Output of a DFT surrogate for real and hypothetical materials (not simulated directly).

Crystal & Symmetry & Theory & Interband ε2 (3 eV) \\
\hline
Ca$_{2}$Al$_{12}$Tl$_{3}$Pd$_{5}$Au$_{2}$ & No. 8 & ML-r2SCAN & 14.0 \\
SrMgS$_{2}$Ga & No. 119 & ML-r2SCAN & 2.27 \\
Ti2Os2Ra & Fmmm & ML-r2SCAN & 18.4 \\
Sn$_{6}$SbTe$_{3}$Se$_{2}$ & No. 191 & ML-r2SCAN+rVV10 & 16.0 \\